A fitted model's guesses (not simulated directly).

Ge8H18Cl4Si2 (P23)
functional: ML-r²SCAN + spin-orbit coupling
spin-splitting energy ΔE (CB): 3 meV

NdHgTcO6 (P312)
functional: ML-r²SCAN+U shifted to the HSE06 gap
photovoltaic efficiency limit of a 0.5 μm film from direct optical transitions: 16 %

intermetallic Ca2Mg3Pt2Zn (Cm)
functional: ML-r²SCAN
Im ε_inter at ħω = 0.5 eV: 86

zinc-blende ZnTe, Br dopant on a Te site (Br_Te)
functional: ML-HSE
remark: further charges may be stable
E_CBM - E(0/−1): 0.2 eV

Cs3SbH2 (P-1)
functional: ML-HSE
predicted minimum direct band gap: 2.0 eV

tin vanadium sulfide (SnV4S8) (I-4m2)
functional: ML-r²SCAN shifted to the HSE06 gap
absorption threshold for vertical transitions at α = 1 μm⁻¹: 1.1 eV

LaRuNi2 (R-3m)
functional: ML-r²SCAN
imaginary part of the dielectric constant at a wavelength of 633 nm: 28

magnesium mercury sulfide (MgHgS2) (P4212)
functional: ML-r²SCAN+rVV10 and r²SCAN
highest polar longitudinal optical phonon frequency: 398 cm^-1

Y8SiTe4S3 (R-3m)
functional: ML-r²SCAN+rVV10
Im ε_inter at ħω = 5 eV: 7.8

intermetallic PtAg5 (P-3m1)
functional: ML-r²SCAN
remark: probably metallic, and in good metals electrons carry most of the heat
theoretical minimum κL: 0.62 W/m-K

intermetallic Ca3LaNi2Au6 (P63/mmc)
functional: ML-r²SCAN
percentage of solar radiation absorbed by an opaque slab: 39 %

AgGaTeSe (I212121)
functional: ML-r²SCAN+rVV10 and r²SCAN
highest polar longitudinal optical phonon frequency: 248 cm^-1